ML-r2SCAN+D3 gives a-S$_{59}$As$_{31}$Sb$_{10}$ (remark: a learned potential made the glass) an estimated gap without tail states of 1.89 eV. ML-r2SCAN with HSE06 band edges gives the V$_{2}$Ga$_{5}$/aluminum nitride (10$\bar{1}$0) interface (remark: this method failed a lab check) a barrier height Φ$_{Bn}$ of 2.46 eV. ML-r2SCAN gives the (310) face of WOCs$_{2}$F (P4$_{2}$/mnm) a specific surface energy of 0.19 J/m2. ML-r2SCAN predicts that the (101) face of RaVO$_{3}$Cl (Pnma) (from the bulk band edges) has an ionization potential (IP) of 7.15 eV. ML-r2SCAN predicts that V$_{2}$Mn$_{3}$Ru$_{3}$ (I$\bar{4}$m2) has an estimated band gap E$_{g}$ of 0.00 eV. ML-r2SCAN+U, with HSE06's ε∞ gives K$_{2}$Ni$_{2}$TeO$_{6}$ (C2/m) a low-frequency dielectric constant of 7.8. ML-r2SCAN, quasi-harmonic to first order predicts that BaNd$_{2}$Ir$_{2}$H$_{12}$Te (C2/m) has a mean linear thermal expansion coefficient at 300 K from r2SCAN of 16.2 ppm/K. ML-r2SCAN gives VCrInC (P2) a bulk modulus of 127 GPa. ML-r2SCAN gives amorphous Fe91Y9 oxide (remark: a learned potential made the glass) a static dielectric constant of 15.9. ML-PBEsol gives O$_{5}$Si$_{2}$Sb (I4/mcm) a bulk modulus of 50.6 GPa. ML-HSE06 + SOC predicts that germanium/Al$_{x}$Ga$_{1-x}$As (x = 0.3125), coherently strained to (001)-oriented InP (remark: this method failed a lab check) has a VBO (Ge − Al$_{0.3125}$Ga$_{0.6875}$As) of 0.68 eV. ML-r2SCAN+rVV10 predicts that the (110) face of Sc$_{2}$Se$_{2}$S (Immm) has an ionization potential (IP) of 5.80 eV.